Rough figures, taken from calculations and perturbed at random.

Our approximate DFT-HSE06 estimate of the segregation energy (from the interior of Al0.5Ga0.5As) for Cu as an interstitial at the interface of Al0.5Ga0.5As on GaAs(001) (1.56×10¹⁴ per cm²) is 0.0 eV.
At the approximate DFT-r2SCAN level, the segregation energy (from the interior of GaAs) for Bi in place of As at the interface of Al0.25Ga0.75As on GaAs(001) (1.56×10¹⁴ per cm²) is -0.02 eV.
When O_i at the Ge/Si0.25Ge0.75(001) heterointerface (1.59 x 10^14 cm^-2) (remark: the alloy is an ordered stand-in) is treated with approximate DFT-r2SCAN, the segregation energy (from the interior of Ge) is -1.8 eV.
The predicted segregation energy (from the interior of Si0.75Ge0.25) for F_i at the Si/Si0.75Ge0.25(001) heterointerface (0.83 x 10^14 cm^-2) (remark: the alloy is an ordered stand-in), using approximate DFT-r2SCAN, is about -0.1 eV.
